Rough figures, taken from calculations and perturbed at random.

The approximate dielectric-dependent hybrid+SOC result for the barrier height for holes going from La0.5Y0.5Al0.75In0.25O3 to YScO3 of La0.5Y0.5Al0.75In0.25O3/YScO3, (001) orientation, at the in-plane lattice constant of La0.5Bi0.5Al0.5Sc0.5O3 is -0.21 eV.
Property: barrier height for holes going from SrCaSi to MoTe2; system: an orthorhombic SrCaSi(001)/hexagonal MoTe2(0001) stack; approximate r²SCAN+rVV10 with HSE06 band edges value: about 0.7 eV.
Modelling Bi_N at the Al0.25Ga0.75N/GaN(0001) interface (2.85 x 10^14 cm^-2) with approximate hybrid DFT (HSE06), one finds that the ΔE for solute transfer (bulk GaN → bulk Al0.25Ga0.75N) is about 0.42 eV.
The approximate r²SCAN+rVV10 with HSE06 band edges number for the barrier height for holes going from Cu3TaS4 to ZnAl2Se4 of a cubic Cu3TaS4(100)/defect chalcopyrite ZnAl2Se4(001) stack is about -0.37 eV.
Checked the approximate DFT (r2SCAN) charge-state transition level (+3/+1) referenced to the VBM for a complex of a substitutional carbon impurity at the oxygen site and a substitutional titanium impurity at the gallium site in monoclinic Ga2O3 and got about 1.2 eV.
This section concerns B migration by the interstitial mechanism in Si3N4 (P63/m, β-phase, charge +1), whose 3D migration energy E_m (upper bound) in approximate DFT (r2SCAN) is 2.10 eV.
